Estimated by a model fitted to DFT

- monoclinic HfO2 (P21/c), Na on Hf's site next to Ti on Hf's site: estimated hybrid DFT (HSE06) binding energy (positive if they attract) (Na_Hf(+1) + Ti_Hf(0) → Na_Hf–Ti_Hf(+1)) 0.37 eV
- α-Al2O3 (R-3c), Be on Al's site next to C on Al's site: ML-estimated hybrid DFT (HSE06) binding energy (positive if they attract) (Be_Al(-1) + C_Al(-1) → Be_Al–C_Al(-2)) 0.24 eV
- monoclinic ZrO₂ (P2₁/c), (Fe_{Zr}–I_{O}) defect complex: ML-estimated hybrid DFT (HSE06) binding energy (positive if they attract) (Fe_Zr(+1) + I_O(+2) → Fe_Zr–I_O(+3)) 0.99 eV
- cubic BAs, (Be_{B}–Y_{B}) defect complex: surrogate hybrid DFT (HSE06) binding energy (positive if they attract) (Be_B(-1) + Y_B(0) + h⁺ → Be_B–Y_B(0)) 0.32 eV
- wurtzite BeO (P6₃mc), (Nb_{Be}–Sc_{Be}) defect complex: ML-predicted hybrid DFT (HSE06) binding energy (positive if they attract) (Nb_Be(-2) + Sc_Be(-1) → Nb_Be–Sc_Be(-3)) 1.47 eV
- zinc-blende InP (F-43m), B on In's site next to Sn on In's site: surrogate hybrid DFT (HSE06) binding energy (positive if they attract) (Fermi level at mid-gap) -0.03 eV
- ordered Hf₀.₅Zr₀.₅O₂ (Pc), (Ge_{Zr}–Cuᵢ) defect complex, an ordered alloy: ML-hybrid DFT (HSE06) binding energy (positive if they attract) (Ge_Zr(0) + Cu_i(+2) → Ge_Zr–Cu_i(+2)) 0.6 eV
- diamond cubic Si (Fd-3m), Ga on Si's site next to Pd on Si's site: ML-estimated hybrid DFT (HSE06) binding energy (positive if they attract) (Ga_Si(-1) + Pd_Si(0) → Ga_Si–Pd_Si(-1)) 0.38 eV
- cubic ZnS, (Fᵢ–Oᵢ) defect complex: ML-estimated hybrid DFT (HSE06) binding energy (positive if they attract) (F_i(-1) + O_i(0) → F_i–O_i(-1)) 0.55 eV
- 4H-SiC, (Si_{C}–Zn_{C}) defect complex: ML-predicted hybrid DFT (HSE06) binding energy (positive if they attract) (Si_C(0) + Zn_C(+1) → Si_C–Zn_C(+1)) 0.95 eV
- α-quartz SiO₂, (P_{O}–S_{O}) defect complex: ML-estimated hybrid DFT (HSE06) binding energy (positive if they attract) (P_O(+1) + S_O(0) → P_O–S_O(+1)) 1.32 eV
- α-quartz GeO₂, (W_{Ge}–Cᵢ) defect complex: surrogate hybrid DFT (HSE06) binding energy (positive if they attract) (W_Ge(0) + C_i(+1) → W_Ge–C_i(+1)) 1.39 eV
- 2H-MoS₂ (P6₃/mmc), (Mg_{Mo}–Se_{S}) defect complex: ML-hybrid DFT (HSE06) binding energy (positive if they attract) (between neutral defects) 0.31 eV
- wurtzite ZnO (P63mc), Li on Zn's site next to interstitial vanadium (V, which isn't a vacancy): ML-hybrid DFT (HSE06) binding energy (positive if they attract) (Li_Zn(-1) + vanadium_i(+3) → Li_Zn–vanadium_i(+2)) 2.31 eV
- rhombohedral LaAlO₃, (Re_{La}–Si_{La}) defect complex: ML-estimated hybrid DFT (HSE06) binding energy (positive if they attract) (Re_La(+4) + Si_La(+1) → Re_La–Si_La(+5)) 0.43 eV
- wurtzite GaN (P6₃mc), (As_{N}–Coᵢ) defect complex: estimated hybrid DFT (HSE06) binding energy (positive if they attract) (Fermi level at mid-gap) 0.22 eV
- zinc-blende Si₀.₅Ge₀.₅, (C_{Si}–Ni_{Si}) defect complex, an ordered alloy: surrogate hybrid DFT (HSE06) binding energy (positive if they attract) (between neutral defects) 0.19 eV
- A-La₂O₃, (Hf_{La}–Clᵢ) defect complex: ML-hybrid DFT (HSE06) binding energy (positive if they attract) (Hf_La(+1) + Cl_i(+1) → Hf_La–Cl_i(+2)) 0.39 eV
- monoclinic Ga₂O₃, (Mn_{Ga}–Mo_{Ga}) defect complex: surrogate hybrid DFT (HSE06) binding energy (positive if they attract) (Mn_Ga(-1) + Mo_Ga(0) → Mn_Ga–Mo_Ga(-1)) 0.13 eV
- tetragonal SrTiO₃ (I4/mcm), (Clᵢ–Feᵢ) defect complex: estimated hybrid DFT (HSE06) binding energy (positive if they attract) (Cl_i(-1) + Fe_i(+1) → Cl_i–Fe_i(0)) 0.24 eV
- h-BN, (Ba_{B}–V_{N}) defect complex: surrogate hybrid DFT (HSE06) binding energy (positive if they attract) (between neutral defects) 6.43 eV
- InGaZnO4 (P2/m), Sn on Zn's site next to a vacancy of In, an ordered alloy: ML-hybrid DFT (HSE06) binding energy (positive if they attract) (Fermi level at the valence band's top) 0.38 eV
- tetragonal rutile SnO₂, (Al_{Sn}–Ca_{Sn}) defect complex: estimated hybrid DFT (HSE06) binding energy (positive if they attract) (Al_Sn(0) + Ca_Sn(0) → Al_Sn–Ca_Sn(0)) 1.18 eV
- bixbyite In2O3 (Ia-3), Ga on In's site next to Sr on In's site: ML-predicted hybrid DFT (HSE06) binding energy (positive if they attract) (Ga_In(0) + Sr_In(0) → Ga_In–Sr_In(0)) 0.5 eV